{"compound": "Ba-Ca-Au compound BaCaAu10", "space_group": "Pc, #7", "method": "ML-r2SCAN meta-GGA", "predicted bandgap [eV]": 0.00}
{"compound": "LiTiO5As", "space_group": "P2_1/c, #14", "method": "ML-r2SCAN+rVV10", "hole effective mass m_p* [m0]": 4.1}
{"compound": "barium iron fluoride Ba3Fe2F12", "space_group": "Pn-3m, #224", "method": "ML-HSE06 hybrid DFT", "predicted bandgap [eV]": 5.26}
{"compound": "(100)-oriented Se2O5 surface", "space_group": "P2_1, #4", "system": "from the bulk band edges", "method": "ML-r2SCAN meta-GGA", "IP [eV]": 8.88}